Estimated by a model fitted to DFT

compound, symmetry, case, functional, remark, result
HfO2, Pca21, complex of Ti at a Hf site and a Ni_i interstitial, estimated HSE06, -, binding energy of the pair in charge state +1 0.46 eV
zinc-blende ZnSe, -, H interstitial next to the Si-on-Zn substitution, ML-predicted HSE06, -, binding energy of the neutral pair 2.08 eV
YOF, R-3m, "Te atom at an interstitial site in the +2 charge state, rhombohedral", estimated r2SCAN, -, activation energy for migration 1.7 eV
cubic BN, -, Mg_B-V_N complex, surrogate HSE06, shallow levels aren't counted, -1/-2 level relative to the VBM 5.23 eV
YF3, Pnma, "Pt(i) in the +2 charge state, orthorhombic", ML-HSE06, -, energy barrier for diffusion (excluding formation) 2.04 eV
AlAs, -, "Zr_Al-V_Al pair in the -2 charge state, zinc-blende", ML-estimated r2SCAN, -, hopping barrier for long-range diffusion 1.95 eV
hexagonal La2O3, P-3m1, fluorine on the oxygen site next to a Fe_i interstitial, surrogate HSE06, shallow levels aren't counted, transition level above valence band (+4/+3) 1.48 eV
"crystalline InGaZnO4, with Ga and Zn ordered in rows", -, one Sc atom in place of a host Zn atom in the first coordination shell of the Be-on-Ga substitution, ML-predicted HSE06, shallow levels aren't counted, ε(+1/0) above the valence band maximum 0.4 eV
corundum (Al2O3), -, nearest-neighbor pair of nitrogen substituting for oxygen and substitutional indium on the aluminum sublattice, ML-estimated HSE06, shallow levels aren't counted, transition level above valence band (+4/+3) 0.29 eV
"Hf0.5Zr0.5O2 in hafnia's polar orthorhombic form, with Hf and Zr in alternate (001) planes", -, Al on Hf's site next to W on Zr's site, surrogate HSE06, shallow levels aren't counted, transition level above valence band (-2/-4) 5.14 eV
zinc-blende GaAs, -, N_i-O_i complex, ML-HSE06, shallow levels aren't counted, transition level above valence band (+1/0) 0.61 eV
diamond cubic Si, -, In on Si's site next to interstitial Mn, estimated HSE06, shallow levels aren't counted, ε(+1/0) above the valence band maximum 0.84 eV
SiC, F-43m, "vacancy-assisted S on Si sites (with V_Si) in the +2 charge state, 3C", ML-r2SCAN, -, migration enthalpy 6.62 eV
rhombohedral LaAlO3, -, O on La's site next to Sn on La's site, ML-HSE06, -, binding energy (positive if they attract) (O_La(+2) + Sn_La(+1) → O_La–Sn_La(+3)) 0.46 eV
hexagonal GaN, -, one Te atom in place of a host N atom and the Be interstitial on neighbouring sites, ML-predicted HSE06, -, energy released by the reaction Te_N(+1) + Be_i(+2) + 2 e⁻ → Te_N–Be_i(+1) -0.11 eV
wurtzite AlN, -, Na_i interstitial beside beryllium replacing an aluminum atom, ML-HSE06, -, binding energy (positive if they attract) (between neutral defects) 5.7 eV
fluorite CeO2, -, "extra, interstitial F atom beside substitutional Cl on the O sublattice", surrogate HSE06, -, E_B (neutral) 3.15 eV
zinc-blende ZnS, F-43m, Ga on the Zn site paired with a Te_S substitution, ML-HSE06, shallow levels aren't counted, transition level above valence band (+1/-1) 3 eV
2H-WSe2, -, Ta on the W sublattice with Ti occupying one W site as its nearest neighbour, surrogate HSE06, shallow levels aren't counted, position of the 0/-1 level above the VBM 0.13 eV
monoclinic ZrO2, P21/c, O vacancy beside Na in place of one Zr atom, ML-HSE06, shallow levels aren't counted, transition level above valence band (-1/-2) 4.52 eV
zinc-blende CdTe, -, Hf_Cd–V_Cd complex with charge 0, ML-predicted r2SCAN, -, migration barrier 1.37 eV
HfSiO4, I41/amd, "Se_O + V_O complex in charge state +2, zircon-type", surrogate r2SCAN, -, long-range migration barrier 3.03 eV
wurtzite ZnO, -, nearest-neighbour pair of Cu on the Zn sublattice and substitutional Si on the O site, ML-HSE06, shallow levels aren't counted, +2/+1 ionization level above the VBM 0.99 eV
2H-MoS2, -, Ti substituting for Mo next to Y at a Mo site, estimated HSE06, shallow levels aren't counted, transition level above valence band (-2/-3) 1.25 eV
bixbyite In2O3, -, 1NN complex of Ga at a site normally held by In with Ca at a site normally held by In, ML-estimated HSE06, shallow levels aren't counted, thermodynamic +1/0 level above the valence band 0.42 eV
orthorhombic Si2N2O, -, F_N-K_Si complex, estimated HSE06, -, association energy for F_N(+2) + K_Si(-3) → F_N–K_Si(-1) 5.05 eV
"zircon, ZrSiO4", -, single La atom replacing Zr and Hf substituting for Zr on neighbouring sites, ML-HSE06, -, binding energy (positive if they attract) (between neutral defects) 0.08 eV
2H-WS2, P63/mmc, Br_S-Cu_i complex, ML-predicted HSE06, -, binding energy of the pair in charge state +2 -0.5 eV
romarchite (SnO), -, Cd at a site normally held by Sn directly beside one As atom in place of a host O atom, ML-estimated HSE06, -, "energy lowering upon pairing, As_O(-1) + Cd_Sn(0) + h⁺ → As_O–Cd_Sn(0) 0.57 eV"
β-Si3N4, -, nearest-neighbor pair of a Zr_Si substitution and substitutional carbon on the nitrogen sublattice, ML-estimated HSE06, -, "energy lowering upon pairing, C_N(+1) + Zr_Si(0) → C_N–Zr_Si(+1) -0.3 eV"
C, -, "vacancy-mediated Co_C (V_C partner) in the -2 charge state, diamond-cubic", ML-estimated HSE06, -, activation energy for migration 6.99 eV
germanium, -, pair made of vanadium on a lattice site and Sb on a lattice site, estimated HSE06, -, E_b for Fermi energy at the conduction band edge (> 0 is attractive) 0.65 eV